Crystal & Symmetry & Case & Functional & Remark & Transition level above valence band (0/-1) [eV] \\
\hline
La(OH)Se & P21/m & Sn on La's site & ML-HSE06 & further charges may be stable & 1.05 \\
CuPt$_2$S$_4$ & #10 & N-for-S substitution (NS) & ML-r²SCAN with HSE06 band edges & further charges may be stable & 0.12 \\
zinc rhodium oxide spinel & - & Pt-for-O substitution (PtO) & ML-r²SCAN with HSE06 band edges & further charges may be stable & 2.08 \\
Ba$_3$O$_9$W$_2$ & #167 & K-for-Ba substitution (KBa) & ML-r²SCAN with HSE06 band edges & further charges may be stable & 1.07 \\
Hf$_3$N$_2$O$_3$ & #8 & Cl-for-O substitution (ClO) & ML-HSE06 & further charges may be stable & 3.92 \\
AlCa$_3$N$_3$ & #14 & Si-for-Al substitution (SiAl) & ML-HSE06 & further charges may be stable & 3.55 \\
MgGeIrO6 & P-31c & Li on Mg's site & ML-r²SCAN with HSE06 band edges & further charges may be stable & 0.37 \\
CsMgPrTe$_3$ & #63 & P-for-Te substitution (PTe) & ML-r²SCAN+rVV10 with HSE06 band edges & further charges may be stable; 4f levels left out & 0.53 \\
LuVO4 & I41/a & Sn on V's site & ML-r²SCAN with HSE06 band edges & further charges may be stable & 1.20 \\
AlGaO$_3$ & #155 & Mg-for-Ga substitution (MgGa) & ML-HSE06 & further charges may be stable & 0.69 \\
silver tantalate & #167 & W-for-Ta substitution (WTa) & ML-HSE06 & further charges may be stable & 3.06 \\
HfMnO$_4$ & #2 & Al-for-Mn substitution (AlMn) & ML-r²SCAN with HSE06 band edges & further charges may be stable & 0.89 \\
NiPt$_4$S$_5$ & #131 & missing Pt atom (VPt) & ML-r²SCAN+rVV10 with HSE06 band edges & further charges may be stable & 0.42 \\
K3Ga2As3 & P21/m & K vacancy & ML-r²SCAN+rVV10 with HSE06 band edges & further charges may be stable & 0.11 \\
HfSe3 & P21/m & Bi on Se's site & ML-HSE06 & further charges may be stable & 0.67 \\
CoO$_2$Rb & #33 & missing Rb atom (VRb) & ML-r²SCAN with HSE06 band edges & further charges may be stable & 1.00 \\
magnesium metasilicate & #148 & N-for-O substitution (NO) & ML-r²SCAN with HSE06 band edges & further charges may be stable & 3.32 \\
stillwellite-type barium borophosphate & - & Be-for-B substitution (BeB) & ML-r²SCAN with HSE06 band edges & further charges may be stable & 1.76 \\
Ag2CdSiS4 & Pmn21 & S vacancy & ML-DD-RSH-CAM & further charges may be stable & 2.32 \\
Cs$_2$O$_9$P$_2$U & #59 & missing Cs atom (VCs) & ML-HSE06 & further charges may be stable & 0.76 \\
Cs$_2$NbTe$_3$ & #63 & Sb-for-Te substitution (SbTe) & ML-HSE06 & further charges may be stable & 0.88 \\
PdZrSe2 & P21/c & N on Se's site & ML-r²SCAN+rVV10 with HSE06 band edges & further charges may be stable & 0.02 \\
Bi$_6$O$_{20}$P$_4$Sr & #2 & Li-for-Sr substitution (LiSr) & ML-r²SCAN with HSE06 band edges & further charges may be stable & 0.90 \\
AcCl3 & P63/m & Zr on Ac's site & ML-r²SCAN+rVV10 with HSE06 band edges & further charges may be stable & 5.10 \\